About these data: all values are estimated by a machine-learned model of the named method and are neither calculated nor measured. Some random noise has been added.

Checked the ML-predicted r2SCAN interfacial dopant segregation energy for the H_i defect at the interface between La5Si3 and Ge(111) (remark: an idealized interface) and got -1.5 eV.
Note that the ML-predicted r2SCAN impurity-modified work of separation for Au(001) deposited over 0.45 ML of H on SnO2(100) (rutile structure) (remark: not checked against measurements) is 0.0 J/m2.
Evaluating the complex binding energy (sum of the two neutral formation energies minus that of the neutral pair) for one vanadium atom adsorbed on the sheet as a nearest neighbour of an adsorbed Sc atom in monolayer MoSe2 with ML-predicted HSE06 gives 0.7 eV.
The relaxed work of separation (impurity left on the energetically preferred surface) obtained with ML-predicted r2SCAN for the In(101)/baddeleyite-type HfO2(-111) stack with N at 1/2 monolayer coverage between the layers (remark: not checked against measurements) is 0.6 J/m2.
In ML-predicted r2SCAN, the segregation energy associated with interstitial W at the plane of contact between Au and Si(110) (remark: an idealized interface) is -1.59 eV.
[ML-predicted r2SCAN+rVV10] The work of separation (relaxed separated slabs minus the joined interface, per unit area, with the impurity on its preferred side) for the Tl(0001)/O-ended PtCoO2(0001) (delafossite structure) stack with a sheet density of 1.0e15 H atoms per cm² between the layers (remark: this method has passed no lab check, and failed one on pairs that react) is 0.4 J/m2.
The ML-predicted HSE06 neutral-pair binding energy (positive when the pair is more stable than its separate neutral parts) for Na at an interstitial site with one Y atom in place of a host Ge atom as its nearest neighbour in SiGe, ordered as zinc blende (the real alloy is random) is about 2.1 eV.
The interstitial binding energy (relative to the existing neutral cluster and a distant neutral interstitial, positive if bound) that ML-predicted HSE06 assigns to the complex formed when an extra Pt atom between lattice sites joins a monovacancy with two C substituted in its first shell in germanium is 3.82 eV.
Using ML-predicted HSE06, we find that the defect-pair binding energy (all species neutral, positive for attraction) for Cu on the Ti sublattice directly beside the Sr vacancy in tetragonal SrTiO3 is -1.0 eV.
Question: For the dopant-decorated vacancy BiGeV in Si (Fd-3m) (remark: all defects neutral), what is the cumulative binding energy in ML-predicted HSE06? Answer: about 2.6 eV.
The value we adopt for the ML-predicted r2SCAN bulk-to-interface segregation energy of an interface between Sb and Si(110) containing B at an interstitial site (remark: an idealized interface) is -2.4 eV.
Turning to interstitial Na at the boundary between Si(111) and a film of YGe (CrB type) (remark: an idealized interface), the ML-predicted r2SCAN bulk-to-interface transfer energy (dopant energy at the best interface site minus that in the semiconductor) amounts to -0.4 eV.
Note that the ML-predicted HSE06 defect-defect binding energy for a pair of adjacent defects in SiGe, ordered as zinc blende (the real alloy is random) comprising Pd at an interstitial site and interstitial Pt (remark: all defects neutral) is 1.2 eV.
In ML-predicted r2SCAN, the interface segregation energy (lowest-energy interface site minus semiconductor bulk site) associated with a single Zr interstitial at the boundary between Si(001) and a film of Y3Au2 (remark: an idealized interface) is -3.25 eV.
